ML estimates.

Calculations on a film of crystalline RhW on a-HfO2 with ML-r²SCAN (remark: a learned potential made the glass) yield a unrelaxed work of separation of 2.6 J/m².

Calculations on Ti3Cd on amorphous Al2O3 with 4.5 O/nm² between them with ML-r²SCAN (remark: a learned potential made the glass) yield a unrelaxed work of separation of 2.5 J/m².

Calculations on a film of Tc3Ru on a-ZrO2 with ML-r²SCAN (remark: a learned potential made the glass) yield a unrelaxed work of separation of 2.6 J/m².

With ML-r²SCAN, we obtain for a film of largely disordered Zn3Ca on a-Al2O3 (remark: a learned potential made the glass) a unrelaxed work of separation of 2.3 J/m².

With ML-r²SCAN, we obtain for a film of largely disordered CdPt on a-ZrO2, with 7 O/nm² at the interface (remark: a learned potential made the glass) a unrelaxed work of separation of 3.3 J/m².

With ML-r²SCAN, we obtain for a film of crystalline NbN on a-HfSiO4 (remark: a learned potential made the glass) a unrelaxed work of separation of 1.3 J/m².

With ML-r²SCAN, we obtain for a film of Sr3Au on a-Al2O3 (remark: a learned potential made the glass) a unrelaxed work of separation of 2.2 J/m².

With ML-r²SCAN, we obtain for a film of Zr3Tl on a-HfO2 (remark: a learned potential made the glass) a unrelaxed work of separation of 2.6 J/m².

With ML-r²SCAN, we obtain for crystalline VN on amorphous HfO2 (remark: a learned potential made the glass) a unrelaxed work of separation of 1.8 J/m².

Calculations on a film of IrSr on a-HfO2, with 4.5 O/nm² at the interface with ML-r²SCAN (remark: a learned potential made the glass) yield a unrelaxed work of separation of 2.8 J/m².

Calculations on a film of crystalline MoW on a-HfO2, with 4.5 O/nm² at the interface with ML-r²SCAN (remark: a learned potential made the glass) yield a unrelaxed work of separation of 3.0 J/m².

With ML-r²SCAN, we obtain for a film of crystalline HfTaN2 on a-HfSiO4 (remark: a learned potential made the glass) a unrelaxed work of separation of 0.8 J/m².

Calculations on a film of largely disordered Ca3Ru on a-Al2O3, with 7 O/nm² at the interface with ML-r²SCAN (remark: a learned potential made the glass) yield a unrelaxed work of separation of 2.5 J/m².

With ML-r²SCAN, we obtain for Y3Ir on amorphous SiO2 (remark: a learned potential made the glass) a unrelaxed work of separation of 2.8 J/m².

Calculations on a film of largely disordered Re3Ca on a-HfO2 with ML-r²SCAN (remark: a learned potential made the glass) yield a unrelaxed work of separation of 3.9 J/m².

With ML-r²SCAN, we obtain for Co3Ir on amorphous Al2O3 with 2 O/nm² between them (remark: a learned potential made the glass) a unrelaxed work of separation of 1.9 J/m².

With ML-r²SCAN, we obtain for InZn on amorphous HfO2 (remark: a learned potential made the glass) a unrelaxed work of separation of 0.6 J/m².

With ML-r²SCAN, we obtain for a film of HfMn on a-ZrO2 (remark: a learned potential made the glass) a unrelaxed work of separation of 4.0 J/m².

With ML-r²SCAN, we obtain for a film of Pt3Cu on a-ZrO2, with 7 O/nm² at the interface (remark: a learned potential made the glass) a unrelaxed work of separation of 2.2 J/m².

With ML-r²SCAN, we obtain for a film of crystalline ZrN on a-ZrO2 (remark: a learned potential made the glass) a unrelaxed work of separation of 2.6 J/m².

Calculations on a film of CaTa on a-SiO2 with ML-r²SCAN (remark: a learned potential made the glass) yield a unrelaxed work of separation of 2.7 J/m².

Calculations on a film of Ir3W on a-ZrO2 with ML-r²SCAN (remark: a learned potential made the glass) yield a unrelaxed work of separation of 2.3 J/m².

Calculations on a film of crystalline V3Ru on a-HfO2 with ML-r²SCAN (remark: a learned potential made the glass) yield a unrelaxed work of separation of 3.3 J/m².

Calculations on largely disordered Ti3Ba on amorphous Al2O3 with 7 O/nm² between them with ML-r²SCAN (remark: a learned potential made the glass) yield a unrelaxed work of separation of 2.4 J/m².

Calculations on a film of Hf3In on a-HfO2 with ML-r²SCAN (remark: a learned potential made the glass) yield a unrelaxed work of separation of 3.0 J/m².

With ML-r²SCAN, we obtain for a film of Sc on a-Al2O3, with 7 O/nm² at the interface (remark: a learned potential made the glass) a unrelaxed work of separation of 2.8 J/m².

With ML-r²SCAN, we obtain for W3Ta on amorphous SiO2 (remark: a learned potential made the glass) a unrelaxed work of separation of 2.1 J/m².

With ML-r²SCAN, we obtain for a film of Co3Ru on a-HfSiO4 (remark: a learned potential made the glass) a unrelaxed work of separation of 1.2 J/m².

Calculations on a film of Hf3Co on a-HfSiO4 with ML-r²SCAN (remark: a learned potential made the glass) yield a unrelaxed work of separation of 2.9 J/m².

Calculations on a film of Mn3Mo on a-HfO2, with 7 O/nm² at the interface with ML-r²SCAN (remark: a learned potential made the glass) yield a unrelaxed work of separation of 2.7 J/m².

Calculations on a film of crystalline Ti3Hf on a-HfSiO4, with 2 O/nm² at the interface with ML-r²SCAN (remark: a learned potential made the glass) yield a unrelaxed work of separation of 3.0 J/m².

Calculations on a film of crystalline HfTaC2 on a-ZrO2 with ML-r²SCAN (remark: a learned potential made the glass) yield a unrelaxed work of separation of 2.2 J/m².